Calculated results with some random noise added

2H-WSe2 in P63/mmc, O-Ta pair (O(Se)–Ta(W)) by approximate HSE → (0/1-) thermodynamic transition level above the valence band edge -0.07 eV
InGaZnO4 in P2/m, Al on Ga's site next to a vacancy of O, an ordered alloy by approximate HSE → E_bind (energy released on pairing) for Fermi energy at the conduction band edge 0.16 eV
monoclinic ZrO2 in P21/c, Y-H pair (Y(Zr)–H(i)) by approximate HSE → (1+/0) thermodynamic transition level above the valence band edge 0.07 eV
beta-Ga2O3 in C2/m, Li-vacancy pair (Li(Ga)–V(O)) by approximate HSE → E_bind (energy released on pairing) for (Li(Ga)-V(O))¹⁺ from Li(Ga)¹⁻ + V(O)²⁺ 2.02 eV
4H-SiC, Ge-vacancy pair (Ge(Si)–V(Si)) by approximate HSE (remark: Ge_Si–v_Si(-4) may not be converged; Ge_Si–v_Si can rearrange into a lower defect; at or just beyond a band edge in HSE06) → (3-/4-) thermodynamic transition level above the valence band edge 3.76 eV
α-GaN, As-F pair (As(N)–F(N)) by approximate HSE → E_bind (energy released on pairing) for neutral defects 1.25 eV
cubic diamond (C), nitrogen-vacancy (NV) center (N(C)–V(C)) by approximate HSE → E_bind (energy released on pairing) for (N(C)-V(C))¹⁺ from N(C)¹⁺ + V(C)⁰ 1.72 eV
Hf1 O4 Si1 in I41/amd, F-vacancy pair (F(O)–V(O)) by approximate HSE → (3+/1+) thermodynamic transition level above the valence band edge 3.54 eV
MgO in Fm-3m, Ti on Mg's site next to a vacancy of O by approximate HSE → (0/1-) thermodynamic transition level above the valence band edge 6.69 eV
rhombohedral LaAlO3, interstitial H (H(i)) diffusion, +1 charge state by approximate r²SCAN → migration energy (Em) for three-dimensional transport 0.76 eV
α-quartz GeO2 in P3121, N-vacancy pair (N(O)–V(O)) by approximate HSE (remark: N_O–v_O(+1) has rearranged away from the named sites) → E_bind (energy released on pairing) for (N(O)-V(O))¹⁺ from N(O)⁰ + V(O)¹⁺ 2.71 eV
zincblende GaP, Te-Te pair (Te(P)–Te(P)) by approximate HSE → E_bind (energy released on pairing) for (Te(P)-Te(P))²⁺ from Te(P)¹⁺ + Te(P)¹⁺ -0.07 eV